Surrogate-model predictions for known or invented materials (not calculations):

ML-r2SCAN run on chromium niobium nitride (CrNb17N9) (space group Cm) finished: ρ = 8.17 g/cc
ML-r2SCAN run on TaW3Mo8 intermetallic (space group Cmmm) finished: ρ = 13.1 g/cc
ML-r2SCAN run on Ca3NBr (space group R3m) finished: ρ = 2.81 g/cc
ML-r2SCAN run on Y4Sc2GaRu2O14 (space group P-1) finished: ρ = 5.84 g/cc
ML-r2SCAN run on Ta3Mn8Al2V3 (space group Pmmm) finished: ρ = 8.88 g/cc
ML-r2SCAN run on Hf2Ta4Ni5 intermetallic (space group C2/m) finished: ρ = 13.7 g/cc
ML-PBEsol run on NiCu6Sn (space group P4/nmm) finished: ρ = 9.5 g/cc
ML-r2SCAN+rVV10 run on Ru2P2Se (space group C222) finished: ρ = 7.36 g/cc
ML-r2SCAN run on calcium niobium carbide (CaNbC2) (space group R-3m) finished: ρ = 4.69 g/cc
ML-r2SCAN run on potassium fluoroselenite (space group Pnma) finished: ρ = 3.12 g/cc
ML-r2SCAN run on scandium hafnium tungsten nitride (ScHfW3N5) (space group Pmma) finished: ρ = 13.1 g/cc
ML-r2SCAN run on Y6Ba22Zr intermetallic (space group R3m) finished: ρ = 3.83 g/cc